Machine-learning estimates, not calculations

| Crystal | Theory | Remark | Work of separation [J/m²] |
|---|---|---|---|
| hexagonal YGa2(10-11) grown on hexagonal Ti(10-11) | ML-predicted r²SCAN+rVV10 | - | 3.13 |
| orthorhombic PdSi(011) grown on tetragonal BaWO4(101) | ML-predicted r²SCAN+rVV10 | this method failed a lab check: work of separation | 0.76 |
| R-3m RbSmS2(0001) on F-43m CuBr(111)A | ML-predicted r²SCAN+rVV10 | - | 0.45 |
| cubic ScPt(111) grown on tetragonal MnIr(110) | ML-predicted r²SCAN+rVV10 | - | 3.72 |
| L21 Co2FeAl(100) grown on hexagonal PdTe(10-10) | ML-predicted r²SCAN+rVV10 | - | 2.37 |
| cubic LuMg(110) grown on half-Heusler TmNiSb(110) | ML-predicted r²SCAN+rVV10 | this method failed a lab check: work of separation | 2.38 |
| V(110) on ZnO(11−20) | ML-predicted r²SCAN+rVV10 | this method failed a lab check: a work of adhesion's change between two substrates | 3.2 |
| cubic HfRu(111) grown on hexagonal MgB2(10-11) | ML-predicted r²SCAN+rVV10 | - | 3.66 |
| Y(0001) on polar orthorhombic hafnia-structured HfO2(110) | ML-predicted r²SCAN+rVV10 | this method failed a lab check: a work of adhesion's change between two substrates | 2.28 |
| Pb(001) on NaTaO3(120) (orthorhombic perovskite structure) | ML-predicted r²SCAN+rVV10 | this method failed a lab check: a work of adhesion's change between two substrates | 0.36 |
| Cmcm ZrSi2(010) on Cmcm InPO4(011) | ML-predicted r²SCAN+rVV10 | this method failed a lab check: work of separation | 2.4 |
| cubic Laves phase ZrW2(100) grown on cubic LaN(100) | ML-predicted r²SCAN+rVV10 | this method failed a lab check: work of separation | 2.82 |
| I4/mcm W5Si3(100) on Pm-3n V3Ge(100) | ML-predicted r²SCAN+rVV10 | - | 3.71 |
| P63/mmc MoS2(0001) on Pnma NdRhO3(011) | ML-predicted r²SCAN+rVV10 | - | 0.72 |
| tetragonal WSi2(101) grown on tetragonal BaTiO3(100) | ML-predicted r²SCAN+rVV10 | this method failed a lab check: work of separation | 1.81 |
| hexagonal PtSn(10-10) grown on tetragonal Ba2Nb5O9(001) | ML-predicted r²SCAN+rVV10 | - | 1.3 |
| hexagonal Sr(0001) grown on NaTl-type LiGa(110) | ML-predicted r²SCAN+rVV10 | - | 1.26 |
| tetragonal InGaAs2(100) [zincblende (110)] grown on α-Mg3Sb2(0001) | ML-predicted r²SCAN+rVV10 | - | 0.9 |
| orthorhombic perovskite SrRuO3(010) grown on rosiaite-type PbSb2O6(10-12) | ML-predicted r²SCAN+rVV10 | this method failed a lab check: work of separation | 1.79 |
| Fm-3m Rb2PtCl6(100) on Pm-3m Ca3SnO(100) | ML-predicted r²SCAN+rVV10 | - | 1.28 |
| pyrite-type PdAs2(111) grown on rhombohedral Bi2Te2S(0001) | ML-predicted r²SCAN+rVV10 | this method failed a lab check: work of separation | 0.78 |
| cubic YMg(110) grown on Ruddlesden-Popper Ca3Ti2O7(100) | ML-predicted r²SCAN+rVV10 | this method failed a lab check: work of separation | 1.14 |
| B2 TbMg(110) grown on tetragonal Ti3Ge(101) | ML-predicted r²SCAN+rVV10 | - | 2.26 |
| monoclinic Sr2Ru3O10(10-1) grown on orthorhombic SiS2(010) | ML-predicted r²SCAN+rVV10 | this method failed a lab check: work of separation | 0.47 |